compound, space group, case, functional, remark, result
PtCoO2(01-12) (R-3m) on Ag3PS4(010) (Pmn21), -, -, ML-r2SCAN+rVV10 with HSE06 band edges, this method failed a lab check, barrier height Φ_Bn 1.21 eV
NbCa2O3N, Pnma, point defect Ca_i, ML-HSE06, further charges may be stable, transition level ε(0/+) measured from the VBM 3.52 eV